# Properties predicted by machine learning for real and hypothetical materials (not first-principles results)

Within ML-r2SCAN+rVV10, the Au(111)/MoN(10−10) (δ-MoN structure) interface is found to have an interfacial spacing d of 2.05 angstrom.

Within ML-r2SCAN+rVV10, the Ag(111)/LaB<sub>6</sub>(111) (calcium hexaboride structure) interface is found to have an interfacial spacing d of 2.11 angstrom.

Cr(110) on MoB2(10−14) (rhombohedral MoB2 structure) was studied in ML-r2SCAN+rVV10, where its interfacial spacing d equals 1.74 angstrom.

Within ML-r2SCAN+rVV10, Ti(0001) on TiB(101) (FeB structure) is found to have an interfacial spacing d of 1.49 angstrom.

Within ML-r2SCAN+rVV10, the Pd(111)/Na<sub>2</sub>O(110) (antifluorite structure) interface is found to have an interfacial spacing d of 2.36 angstrom.

Within ML-r2SCAN+rVV10, Ga(010) on Si-ended CoSi(111) (FeSi structure) is found to have an interfacial spacing d of 1.20 angstrom.

Within ML-r2SCAN+rVV10, the CuAu(101)/La<sub>2</sub>O<sub>3</sub>(0001) (A-type sesquioxide structure) interface is found to have an interfacial spacing d of 2.19 angstrom.

Within ML-r2SCAN+rVV10, RuAl(110) on TaN-ended TaN(11−21) (ε-TaN structure) is found to have an interfacial spacing d of 2.03 angstrom.

the Pd(111)/NiGe(111) (MnP structure) interface was studied in ML-r2SCAN+rVV10, where its interfacial spacing d equals 1.82 angstrom.

AgMg(110) on KBr(001) (rock salt structure) was studied in ML-r2SCAN+rVV10, where its interfacial spacing d equals 3.20 angstrom.

Within ML-r2SCAN+rVV10, the AgMg(110)/WO<sub>2</sub>(100) (tugarinovite structure) interface is found to have an interfacial spacing d of 1.70 angstrom.

Within ML-r2SCAN+rVV10, the Mo(110)/OsO<sub>2</sub>(101) (rutile structure) interface is found to have an interfacial spacing d of 1.40 angstrom.

the Os(0001)/TiO2-terminated SrTiO<sub>3</sub>(001) (cubic perovskite structure) interface was studied in ML-r2SCAN+rVV10, where its interfacial spacing d equals 2.09 angstrom.

the Li(110)/Al<sub>2</sub>O<sub>3</sub>(0001) (corundum structure) interface was studied in ML-r2SCAN+rVV10, where its interfacial spacing d equals 1.40 angstrom.

the Ti(0001)/VB(111) (CrB structure) interface was studied in ML-r2SCAN+rVV10, where its interfacial spacing d equals 1.70 angstrom.

Within ML-r2SCAN+rVV10, the Au(001)/Y<sub>2</sub>Si<sub>2</sub>O<sub>7</sub>(111) (thortveitite structure) interface is found to have an interfacial spacing d of 2.11 angstrom.

Within ML-r2SCAN+rVV10, the Cu(001)/ZrSi(111) (FeB structure) interface is found to have an interfacial spacing d of 1.26 angstrom.

Within ML-r2SCAN+rVV10, the Cu<sub>3</sub>Au(111)/CaF<sub>2</sub>(110) (fluorite structure) interface is found to have an interfacial spacing d of 2.50 angstrom.

CuZn(110) on Nb2C(01−11) (anti-CdI2 structure) was studied in ML-r2SCAN+rVV10, where its interfacial spacing d equals 2.14 angstrom.

Within ML-r2SCAN+rVV10, the Ag(001)/NbN(110) (rock salt structure) interface is found to have an interfacial spacing d of 2.28 angstrom.

the Pb(111)/MoSi-terminated Mo<sub>3</sub>Si(001) (A15 structure) interface was studied in ML-r2SCAN+rVV10, where its interfacial spacing d equals 2.13 angstrom.

Within ML-r2SCAN+rVV10, the TiN(001)/Sr-terminated SrHfO<sub>3</sub>(010) (orthorhombic perovskite structure) interface is found to have an interfacial spacing d of 2.33 angstrom.

Pt3Sn(111) on Pb-ended PbTiO3(100) (tetragonal perovskite structure) was studied in ML-r2SCAN+rVV10, where its interfacial spacing d equals 2.61 angstrom.

Within ML-r2SCAN+rVV10, the Cu<sub>3</sub>Au(111)/ZrN(110) (rock salt structure) interface is found to have an interfacial spacing d of 2.25 angstrom.